{"compound": "hexagonal Ca2Ti6Y", "space_group": "P6/mmm, #191", "method": "ML-r2SCAN", "mass density [g/cm^3]": 3.6}
{"compound": "orthorhombic AgPu2SbTe5", "space_group": "Ima2, #46", "method": "ML-r2SCAN", "conduction-band density-of-states effective mass [m_e]": 7}
{"compound": "hexagonal NbSe2 (0001)/hexagonal Ta4AlC3 (0001)", "method": "ML-r²SCAN+rVV10", "contact potential difference Φ(NbSe2) − Φ(Ta4AlC3) [eV]": 0.9}
{"compound": "rhombohedral AsB3Te3Y8", "space_group": "R-3m, #166", "method": "ML-r²SCAN+rVV10", "resistivity–mean free path product along the best axis [×10⁻¹⁶ Ω m²]": 46}
{"compound": "tetragonal Cd4P2Y", "space_group": "P42/mnm, #136", "method": "ML-r2SCAN", "bandwidth of hyperbolic dispersion [eV]": 0.00}
{"compound": "monoclinic As4Ba3Pt2", "space_group": "C2/m, #12", "method": "ML-r²SCAN+rVV10", "imaginary dielectric function ε_2 (interband only) at 1.5 eV": 11}
{"compound": "hexagonal Al2In3Mg3Zn", "space_group": "P-62m, #189", "method": "ML-r2SCAN", "elastic modulus (E) [GPa]": 41}
{"compound": "PdBe2", "space_group": "I4/mmm", "method": "ML-r2SCAN", "elastic modulus (E) [GPa]": 190}
{"compound": "RbMo3Br9", "space_group": "P-31m", "method": "ML-r²SCAN+U and PBEsol+U", "infrared intensity sum [km/mol]": 850}
{"compound": "C24H27ClO6", "space_group": "P1", "method": "ML-r²SCAN+SOC", "valence-band spin splitting [meV]": 0.0}
{"compound": "Sr2InSnSb", "space_group": "P21/m", "method": "ML-r²SCAN+rVV10", "imaginary dielectric function ε_2 (interband only) at 1.25 eV": 12}
{"compound": "trigonal Ag3Cs2In5O10", "space_group": "P3m1, #156", "method": "ML-r2SCAN", "magnetization M [Bohr magnetons per atom]": 0.00}
{"compound": "triclinic Bi2IO4Sc", "space_group": "P-1, #2", "method": "ML-r²SCAN+rVV10", "average elastic wave velocity v_m [km/s]": 2.4}
{"compound": "orthorhombic Ba4O13Y6", "space_group": "Iba2, #45", "method": "ML-r2SCAN", "phonon free energy at 200 K [meV per atom]": 32}
{"compound": "orthorhombic Cd5Ga", "space_group": "Amm2, #38", "method": "ML-r2SCAN", "real part ε_1 of the complex permittivity for 633 nm light": -32}
{"compound": "orthorhombic Ba5Fe2Sn5Zn3", "space_group": "Pmm2, #25", "method": "ML-r2SCAN", "imaginary dielectric function ε_2 (interband only) at 0.5 eV": 16}
{"compound": "monoclinic AlSr2Zn3", "space_group": "Cm, #8", "method": "ML-r2SCAN", "elastic stiffness constant C44 [GPa]": 28}
{"compound": "BeAu2O4", "space_group": "I41/amd", "system": "at 300 K", "method": "ML-r2SCAN", "lattice thermal conductivity along the c axis [W/m·K]": 7}
{"compound": "monoclinic Al2In3O19Sb3Sr4", "space_group": "C2/c, #15", "method": "ML-r2SCAN", "formation enthalpy with spin-orbit coupling [eV per atom]": -2.4}
{"compound": "PrRuPO", "space_group": "P4/nmm", "method": "ML-r2SCAN", "R at the reflectance dip [%]": 34}
{"compound": "cubic Ca3F14Fe2Na2", "space_group": "I213, #199", "method": "ML-r2SCAN", "universal anisotropy index A^U": 0.27}
{"compound": "In0.6875Ga0.3125As0.125P0.875/In0.0625Al0.9375As0.625P0.375 on GaAs(110)", "method": "ML-HSE06+SOC", "estimated bandgap of In0.0625Al0.9375As0.625P0.375 [eV]": 2.0}
{"compound": "triclinic C28H20Mg2O4", "space_group": "P-1, #2", "method": "ML-r²SCAN+rVV10 shifted to the HSE06 gap", "birefringence Δn at 589 nm": 0.5}
{"compound": "Na4SrSb2", "space_group": "R-3m", "method": "ML-r²SCAN+rVV10", "bulk modulus −V(∂P/∂V) [GPa]": 26}